Estimated by a model fitted to DFT

CoSi2(110) (Fm-3m)/Al(110) (Fm-3m) stack by ML-estimated r2SCAN+rVV10 -> interfacial work of separation 2.3 J/m²
CdCl2(0001) (R-3m)/Ba2NF(0001) (R-3m) stack by ML-estimated r2SCAN+rVV10 -> interfacial work of separation 0.6 J/m²
Ti2GaN(0001) (P63/mmc)/Sr3BiN(110) (Pm-3m) stack by ML-estimated r2SCAN+rVV10 (remark: this method failed a lab check: work of separation) -> interfacial work of separation 1.2 J/m²
Pm-3m CsAu(110) on P2/c Lu2WO6(001) by ML-estimated r2SCAN+rVV10 -> interfacial work of separation 0.9 J/m²